Al2GeO4F2 in Pnma, S on F's site by ML-HSE06 (remark: further charges may be stable) => (0/-) charge transition level above the VBM 3.86 eV
CaCu<sub>5</sub>In in Pnma, In–Cu exchange defect, charge: 0 by ML-r2SCAN => defect formation energy E<sub>form</sub> of a closely spaced antisite pair 0.74 eV
Li<sub>2</sub>MgS<sub>4</sub>Sn in Pmn2<sub>1</sub>, Sn vacancy by ML-r²SCAN with HSE06 band edges (remark: further charges may be stable) => (+/0) charge transition level above the VBM 1.75 eV
ZrTe<sub>3</sub>(001) (P2<sub>1</sub>/m) contact on Bi<sub>2</sub>Te<sub>2</sub>S(0001) (R-3m) by ML-r²SCAN+rVV10 with HSE06 band edges (remark: this method failed a lab check) => electron injection barrier -0.13 eV